Estimates, from a fitted model

Columns: ML-estimated formation energy [eV/atom]; ML-estimated coefficient of linear thermal expansion [10⁻⁶/K]; ML-estimated thermal conductivity λ [W/(m K)]
ScGe6N9, -0.43 4.6 13.1
La3Sn11, -0.54 16.3 21.9
CsBaO2 (P21/c), -2.0 19.8 1.14
GdH4I4, -0.71 27.2 1.23
In4Tl2O9, -1.6 8.3 6.3
TlAs, 0.00 7.9 3.90
ScAg2Si3, -0.29 12.7 10.1
CdZrS3 (R-3c), -1.4 10.2 1.68
Cs5SiBO6, -2.3 23.4 0.74
Pb0.92Mg0.08S (Fm-3m), -0.57 20.9 1.29
Cs6Gd2HgCl13, -2.3 29.1 0.484
CuI2, -0.23 23.0 1.48
LiSTl, -0.8 26.2 1.03
SrMn2, 0.09 18.2 3.36
Cs4CdBr6 (R-3c), -1.9 37.0 0.372
K3PO4, -2.5 27.1 1.57